Values estimated by a neural network for materials that may not exist (not calculations)

We ran ML-r²SCAN on a (10-11) slab of hexagonal VMn<sub>2</sub> intermetallic in P6<sub>3</sub>/mmc and found that its surface formation energy is 2.3 J/m². When the (131) surface of YPdIr2 in Cmcm is calculated with ML-r²SCAN, the surface formation energy is 1.9 J/m². When the (001) surface of Ti4N in Cmce is calculated with ML-r²SCAN, the surface formation energy is 2.3 J/m². We ran ML-r²SCAN on a (211) slab of cubic Ga<sub>2</sub>RbSb<sub>3</sub>Se<sub>8</sub> in P23 and found that its surface formation energy is 0.2 J/m². When a (01-12) slab of trigonal Fe<sub>2</sub>Zn intermetallic in P-3m1 is calculated with ML-r2SCAN+rVV10, the surface formation energy is 2.3 J/m². When a (11-20) slab of rhombohedral Ba<sub>2</sub>Sc<sub>15</sub>Al<sub>2</sub> intermetallic in R-3m is calculated with ML-r²SCAN, the surface formation energy is 1.0 J/m². When a (201) slab of tetragonal Ir<sub>2</sub>InGa<sub>2</sub> intermetallic in P4/mbm is calculated with ML-r²SCAN, the surface formation energy is 1.2 J/m². When a (11-2) slab of monoclinic zinc beryllium sulfide (ZnBe<sub>13</sub>S<sub>15</sub>) in Cm is calculated with ML-r2SCAN+rVV10, the surface formation energy is 0.8 J/m².